Surrogate-model predictions for possibly hypothetical materials

- F6 K1 Lu1 Zn1 (Imma): ML-PBE0 ε∞ 2.0
- lanthanum rhodate (110) (Pnma) deposited on vanadium pentoxide (001) (P2₁/m): ML-r²SCAN+rVV10 with HSE06 band edges band offset VBM(LaRhO₃) − VBM(V₂O₅) 1.5 eV
- Ag1 Ba6 Cu3 Ni1 Pt1 (P1): ML-r²SCAN, quasi-harmonic to first order αV/3 at 300 K (r2SCAN) 17 10⁻⁶/K
- K3Al3BHO8 (I-42m): ML-r²SCAN+U and HSE06 ε∞ 2.4
- WTi on amorphous SiO2: ML-r²SCAN (remark: a learned potential made the glass; this method failed a lab check) metal gate effective work function 3.8 eV
- amorphous alumina/Ni₃Hf interface: ML-r²SCAN (remark: a learned potential made the glass; this method failed a lab check) metal gate effective work function 4.1 eV
- lanthanum/zinc oxide (0001): ML-r²SCAN specific interfacial energy -7.1 J m-2
- Mg1 O6 S1 Sr2 (Pmma): ML-r²SCAN estimated bandgap 4.2 eV
- Bi1 La4 Se3 (110) surface (Pm3̄m): ML-r²SCAN E_surf 0.7 J m-2
- Hf3Pd on amorphous Al2O3: ML-r²SCAN (remark: a learned potential made the glass; this method failed a lab check) metal gate effective work function 3.7 eV
- La₅Si₃/diamond(111): ML-r²SCAN with HSE06 band edges (remark: this method failed a lab check) n-type SBH 4.0 eV
- interface of In₀.₈₇₅Al₀.₁₂₅As₀.₈₁₂₅Sb₀.₁₈₇₅ with In₀.₁₂₅Al₀.₈₇₅As₀.₁₈₇₅Sb₀.₈₁₂₅ (substrate: InAs(110)): ML-HSE06 with spin–orbit coupling (remark: this method failed a lab check) band offset VBM(In₀.₈₇₅Al₀.₁₂₅As₀.₈₁₂₅Sb₀.₁₈₇₅) − VBM(In₀.₁₂₅Al₀.₈₇₅As₀.₁₈₇₅Sb₀.₈₁₂₅) -0.1 eV
- interface of lead metastannate with potassium niobate (substrate: KTaO₃(001)): an ML model of a dielectric-dependent hybrid with spin–orbit coupling (remark: this method failed a lab check) band offset VBM(PbSnO₃) − VBM(KNbO₃) 0.4 eV
- C6Se2F12 (P21/c): ML-r²SCAN estimated bandgap 2.9 eV
- molybdenum(110)/1L-Bi₂Se₃: ML-r²SCAN+rVV10 with HSE06 band edges (remark: this method failed a lab check) n-type SBH -0.5 eV
- Ga1 Zn5 Zr2 (Pbam): ML-r²SCAN enthalpy of formation -0.4 eV atom⁻¹
- Dy2PdGeO6 (P21/m): ML-r²SCAN, quasi-harmonic to first order αV/3 at 300 K (r2SCAN) 7 10⁻⁶/K
- Ge-Te-Se-Si glass (23 at.% Te, 23 at.% Se and 5 at.% Si, balance Ge): ML-r²SCAN+rVV10 (remark: a learned potential made the glass) energy of formation 0.0 eV atom⁻¹
- Al2 Ca1 Ti5 Zn3 (112̄2) surface (P31m): ML-r²SCAN E_surf 1.6 J m-2
- Ga3 Sr1 Zn4 (P4/mmm): ML-r²SCAN estimated bandgap 0.0 eV
- Gd4 Pb1 Sb2 (I4̄2d): ML-r²SCAN+rVV10 enthalpy of formation -1.0 eV atom⁻¹
- ruthenium aluminide (100) (Pm3̄m)/SnSb₂Te₄(0001) (R3̄m): ML-r²SCAN+rVV10 with HSE06 band edges (remark: this method failed a lab check) n-type SBH 0.0 eV
- potassium dihydrogen arsenate (KH₂AsO₄) (Fdd2), (131)-oriented surface, from the bulk band edges: ML-r²SCAN ionization potential (IP) 7.5 eV
- O16 Si7 V1 (Pc): ML-r²SCAN high-frequency dielectric constant ε∞ (r2SCAN) 2.5